Estimated by a model fitted to DFT

At the surrogate r²SCAN+rVV10 level, Fd-3m C(110) on a P-4m2 CdZnTe2(100) [zincblende (110)] substrate shows a work of separation of 1.49 J m⁻².
According to surrogate r²SCAN+rVV10, Fd-3m LaRu2(110) on Pbca PdS2(001) (remark: this method failed a lab check: work of separation) has a work of separation of 1.96 J m⁻².
According to surrogate r²SCAN+rVV10, P42/mnm TiO2(100) on Pnma GeS(100) has a work of separation of 0.36 J m⁻².
According to surrogate r²SCAN+rVV10, Pm-3m HoTl(111) on a Fd-3m YIr2(111) substrate has a work of separation of 3.85 J m⁻².
According to surrogate r²SCAN+rVV10, Pm-3n Nb3Te(111) on P-3m1 HfS2(0001) (remark: this method failed a lab check: work of separation) has a work of separation of 1.72 J m⁻².
At the surrogate r²SCAN+rVV10 level, I-43d Cu15Si4(100) on a Fm-3m SrTe(100) substrate (remark: this method failed a lab check: work of separation) shows a work of separation of 1.01 J m⁻².
At the surrogate r²SCAN+rVV10 level, I41md NbAs(103) on a P63/mcm Ti5Si3(10-10) substrate shows a work of separation of 3.41 J m⁻².
At the surrogate r²SCAN+rVV10 level, Pm-3m NbRh3(111) on a Pm-3m Cu3Au(111) substrate shows a work of separation of 4.17 J m⁻².